# A fitted model's guesses for known or invented materials

Calculations on a dilute Sc solute in Hf (space group P6/mmm) with ML-DFT-r2SCAN yield a heat of solution from its element of 0.03 eV.

With ML-DFT-r2SCAN, we obtain for a dilute O solute in Pt (space group Fm-3m) a heat of solution from its element of 1.28 eV.

With ML-DFT-r2SCAN, we obtain for a dilute Si solute in Au (space group Fm-3m) a heat of solution from its element of 0.98 eV.

With ML-DFT-r2SCAN, we obtain for a dilute Al solute in Ti (space group No. 194) a heat of solution from its element of -1.01 eV.

Calculations on a dilute Sb solute in In (space group I4/mmm) with ML-DFT-r2SCAN yield a heat of solution from its element of 0.38 eV.

With ML-DFT-r2SCAN, we obtain for a dilute Ca solute in Mn (space group No. 217) a heat of solution from its element of 1.28 eV.

Calculations on a dilute Ag solute in Rh (space group P63/mmc) with ML-DFT-r2SCAN yield a heat of solution from its element of 1.07 eV.

Calculations on a dilute As solute in Sn (space group I41/amd) with ML-DFT-r2SCAN yield a heat of solution from its element of 0.23 eV.

Calculations on a dilute In solute in Mg (space group I41/amd) with ML-DFT-r2SCAN yield a heat of solution from its element of -0.34 eV.

Calculations on a dilute Au solute in Nb with ML-DFT-r2SCAN yield a heat of solution from its element of -0.66 eV.

Calculations on a dilute Zr solute in Ta (space group No. 194) with ML-DFT-r2SCAN yield a heat of solution from its element of 0.47 eV.